Surrogate-model predictions

According to surrogate HSE06 hybrid DFT, a carbon–titanium defect pair (C_i–Ti_Al) in alpha-alumina in R-3c, no. 167 has an Eb (Ti_Al (q = +1) + C_i (q = +1) ⇌ (Ti_Al–C_i) (q = +2), isolated defects minus complex) of -0.07 eV.
According to ML-estimated HSE06 hybrid DFT, an oxygen–chlorine defect pair (O_C–Cl_C) in 4H-silicon carbide (remark: shallow levels aren't counted) has a trap level Et − Ev (-/0) of 2.83 eV.
According to surrogate r2SCAN meta-GGA, vanadium diffusing interstitially in zircon-type ZrSiO4 in I41/amd, no. 141 (charge state +5) has a migration barrier of 0.92 eV.
At the ML-predicted HSE06 hybrid DFT level, Sn on Ga's site next to interstitial Ni in zinc-blende GaAs in F-43m shows an Eb (Sn_Ga (q = +1) + Ni_i (q = 0) ⇌ (Sn_Ga–Ni_i) (q = +1), isolated defects minus complex) of 0.04 eV.